formula & space group & case & theory & remark & acceptor ionization energy (0/-) [eV] \\
\hline
tetragonal AlPN$_2$ & I$\bar{4}$2d & Al vacancy (VAl) & ML-r²SCAN with HSE06 band edges & further charges may be stable & 1.1 \\
huntite CaMg$_3$(CO$_3$)$_4$ & - & Li incorporated on the Ca sublattice (LiCa) & ML-r²SCAN with HSE06 band edges & further charges may be stable & 1.7 \\
triclinic LiCuAl$_2$O$_4$ & P$\bar{1}$ & Cu vacancy (VCu) & ML-r²SCAN with HSE06 band edges & further charges may be stable & 0.5 \\
AgScS2 & P3m1 & V on Sc's site & ML-DD-RSH-CAM & further charges may be stable & 1.2 \\